Neural-network predictions for possibly hypothetical materials:

| Formula | Symmetry | System | Functional | Remark | Result |
|---|---|---|---|---|---|
| CaLu5Sc5SiO18 (0 1 0) | Cm, No. 8 | - | ML-r²SCAN | - | γ_surf 1.34 J/m2 |
| Rh | Fm-3m | dilute Mn solute | ML-r²SCAN | - | solution energy referenced to the solute's elemental chemical potential -0.84 eV |
| La8GaAl7O24 | Pm-3m | - | ML-HSE | - | predicted band-gap energy 4.88 eV |
| GdRhO3 | Imma, No. 74 | - | ML-r²SCAN | - | predicted band-gap energy 0.88 eV |
| C10H8Cu3Cl3Zn2S | P-1, No. 2 | - | ML-HSE | - | predicted band-gap energy 3.16 eV |
| In0.5Ga0.5As0.9375Sb0.0625/In0.8125Al0.1875P on InP(110) | - | - | ML-HSE06 with spin–orbit coupling | this method failed a lab check | valence-band offset (In0.5Ga0.5As0.9375Sb0.0625 minus In0.8125Al0.1875P) 0.59 eV |
| TlGaO2 | Fd-3m | - | ML-r²SCAN | - | valence-band hole effective mass 1.91 m_0 |
| Na4Mg3Cu5Ag6Cl18F8 | P21/c | - | ML-r²SCAN | - | predicted band-gap energy 0.59 eV |
| Ni2Ga3 | P3m1, No. 156 | neutral point defect V_Ni, Ni-rich chemical potentials | ML-r²SCAN | - | formation enthalpy 0.88 eV |
| ZrFe3Ge2 (1 0 -2) | P21/m, No. 11 | - | ML-r²SCAN | - | electron work function 4.10 eV |
| Ga2Te5 (2 0 -1) | C2/m, No. 12 | from the bulk band edges | ML-r2SCAN+rVV10 | - | IP 4.95 eV |
| Ti4Fe2As3 | Amm2, No. 38 | - | ML-r²SCAN | - | ΔHf -0.74 eV per atom |
| FeMoY metallic glass (atomic ratio Fe:Mo:Y = 54:30:16) | - | - | ML-r²SCAN | a learned potential made the glass; the modulus is about 15% above a fully relaxed glass's | modulus of elasticity in tension 98 GPa |
| Na4Re2O9 | P21, No. 4 | - | ML-r2SCAN0 | - | ε∞ 2.65 |
| K7CuSi8 | Pa-3, No. 205 | Cu_Si + Si_Cu antisite pair, charge: 0 | ML-r²SCAN | - | formation energy of a close antisite pair 1.38 eV |
| CaCuGa4 | Cmcm | - | ML-r2SCAN, quasi-harmonic to first order | - | average linear CTE at 300 K (r2SCAN) 18.9 ×10⁻⁶ K⁻¹ |